ML estimates for materials that may not exist

We ran ML-DFT-r2SCAN on a dilute Ga solute in Ta (Fm-3m) and found that its solution energy referenced to the solute's elemental chemical potential is -0.43 eV.
When the (100) surface of CsAlSiO4 (Pna21) (from the bulk band edges) is calculated with ML-DFT-HSE06, the ionization potential (IP) is 7.68 eV.
When Br replacing Se (BrSe) in platinum diselenide (Pbca) (in the growth regime where the defect forms most readily) is calculated with ML-r2SCAN+rVV10 with HSE06 band edges (remark: further charges may be stable), the formation energy ΔEf with the Fermi level at the center of the bandgap is 1.60 eV.
We ran ML-HSE06 with spin–orbit coupling on the AlAsSb (Sb content 12.5%)/CdMgSe (Cd content 75%) heterojunction grown on GaAs(110) (remark: this method failed a lab check) and found that its conduction-band edge of Cd₀.₇₅Mg₀.₂₅Se above that of AlAs₀.₈₇₅Sb₀.₁₂₅ is -0.57 eV.
When P-31c Ti3O(10-11) on P3221 SiO2(10-10), fit 2 is calculated with ML-r2SCAN+rVV10 (remark: this method failed a lab check), the work of separation is 3.71 J/m2.
When diffusion of interstitial In in CaPt₃In₂ (P6/mmm) (path: the easiest) is calculated with ML-r2SCAN on a learned potential's paths, the migration barrier Em is 0.62 eV.
When melt-quenched amorphous SiO₂–ZrO₂ (54 mol% SiO₂, 46 mol% ZrO₂) is calculated with ML-DFT-r2SCAN (remark: a learned potential made the glass), the static dielectric constant ε0 is 9.7.
We ran ML-RPBE on the Rb₂Zn₃(P₂O₇)₂ (021) surface (P2₁) and found that its N adsorption energy (RPBE) is 2.91 eV.
When InAlP₂ (001) contacted by Ru is calculated with ML-DFT-r2SCAN, the interface energy E_int is 0.74 J/m2.
When melt-quenched amorphous Si₀.₉₂B₀.₀₈O₁.₂₄N₀.₄₈ is calculated with ML-DFT-r2SCAN (remark: a learned potential made the glass), the static dielectric constant ε0 is 4.83.
When the TiS₂/single-layer MoSSe (S side down) junction is calculated with ML-r2SCAN+rVV10 with HSE06 band edges (remark: this method failed a lab check), the ΦBn is 1.40 eV.
We ran ML-r2SCAN with HSE06 band edges on 6H-SiC (0001) contacted by NbZn₃ (remark: this method failed a lab check) and found that its ΦBn is 1.00 eV.